KAgAu [Cmcm] by ML-r2SCAN+rVV10 → modulus of rigidity (G) 15.3 GPa
ZrMn3 [I4/mmm] by ML-r²SCAN → predicted bandgap energy 0.00 eV
MoTa3S8 [Pma2] by ML-r2SCAN+rVV10 → predicted bandgap energy 0.00 eV
InP/GaAs0.625Sb0.375 on InP(001) by ML-HSE06+SOC (remark: this method failed a lab check) → conduction band step from the first layer to the second layer 0.04 eV
NbO(110) with a Pd(001) overlayer by ML-r2SCAN+rVV10 (remark: this method failed a lab check) → reversible work per unit area to separate the interface into two free surfaces 3.66 J m-2
1L-PtTe2 on a Re(10-10) electrode by ML-r2SCAN+rVV10 → W_ad (unrelaxed) 2.49 J m-2
RhBi2Ag8AlMg [I-4m2] by ML-r²SCAN → bulk modulus B 89 GPa
interface of Ca0.5Ba0.5SnO3 with Na0.5K0.5TaO3 grown on AgTa0.25Sb0.75O3(001) by an ML model of a dielectric-dependent hybrid+SOC (remark: this method failed a lab check) → conduction band step from the first layer to the second layer -0.03 eV
(100)-oriented SnGaCa2 surface [Amm2] by ML-r²SCAN → surface formation energy 0.74 J m-2
P63mc CdSe(11-20)/R-3c Fe2O3(0001) junction by ML-r2SCAN+rVV10 with HSE06 band edges → valence band step from the substrate to the film 0.88 eV
AlIn3P4 [P-43m] by ML-r²SCAN (remark: without LO-TO splitting) → maximum zone-center phonon frequency (no LO-TO splitting) 396 1/cm
I-42d CuAlS2(110)/Pn-3m Ag2O(110) stack by ML-r2SCAN+rVV10 (remark: this method failed a lab check) → work per unit area to separate the interface into two free surfaces 1.35 J m-2
ReInBaO6 [P4/nbm] by ML-r²SCAN → ε_s 19.3
VCa5Ba4As2SN5 [P-1] by ML-r²SCAN (remark: without LO-TO splitting) → maximum zone-center phonon frequency (no LO-TO splitting) 740 1/cm
FeSc4C2 [Cmcm] by ML-r²SCAN → predicted bandgap energy 0.00 eV
(100)-oriented Sn2V surface [Fddd] by an ML model of the study of adsorption in HSE06+D4 (starting from r2SCAN's structures) → E_ads of OH (HSE06+D4) -1.07 eV